# Predictions of a model fitted to DFT for possibly hypothetical materials (not simulated directly)

At the ML-r²SCAN+rVV10 level, Au1 In1 Mg1 Te3 [C2221] shows a Young's modulus E of 38.2 GPa. At the ML-r²SCAN level, Co1 Fe1 Rh1 V1 [Cmmm] shows a density of states at the Fermi level of 0.72 per eV per atom. According to ML-r²SCAN, Br6 Mg2 Sr1 [P-31m] has a predicted E_g^dir of 5.15 eV. According to ML-r²SCAN, Ba1 N4 Th1 W1 [C2] has a magnitude of d_h of 9.59 pC/N. According to ML-r²SCAN+rVV10, LaOF(001) covered by cubic C(111) has an interface dipole (ID) of 0.69 eV. At the ML-r²SCAN level, Li8 O6 Sn1 [R-3] shows an infrared intensity I_IR of the strongest IR-active phonon of 2167 km/mol. According to ML-r²SCAN, Ga1 La1 Y2 [Immm] has a reflectance at the dip minimum of 53.5 %. According to ML-r²SCAN, Co4 Ga1 Sc5 [I-42m] has an imaginary part of the interband dielectric function at 1.5 eV of 17.1. According to ML-r²SCAN, As1 Tl4 Zn5 [P4/mmm] has an imaginary part of the interband dielectric function at 5 eV of 3.06. At the ML-r²SCAN level, KSr3Y4SbO11 [C2] shows a shear sound velocity of 3.25 km/s. According to ML-r²SCAN, Sc4Rh3Ru [P4/mmm] has a lowest unscreened intraband plasma energy over electric-field directions of 4.51 eV. At the ML-r²SCAN level, Au2 Sr1 V1 [P4/mmm] shows a density of states at the Fermi level with spin-orbit coupling of 0.637 per eV per atom.